Estimates, from a fitted model

ML-estimated ionisation potential [electron volts]
Br9K3Sb2 = 6.3
ordered C2SeBr0.5Cl0.5N = 6.7
Ca2Al3Br13 = 8.0
Y2Zn4N6C = 5.2
Pd0.95Pt0.05Br2 = 6.6
CH6NSiCl3 = 7.7
Fe2H6Se3O12 = 7.3
CH6NSiBr3 = 6.7
Tl1.4Ga0.6Te3 = 5.2
ZrSe1.84S0.16 = 6.2
SnH6CNF3 = 7.4
Sr2ZnOF6 = 7.9
CoMg2P2 = 4.5
Mo3H2OF12 = 7.2
BaZnSeF = 4.8
EuH5CBr3N2 = 5.4
GeH5CI3N2 = 5.6
CoGeS3 (C2/m) = 6.3
ReP2H18C6Br4 = 6.1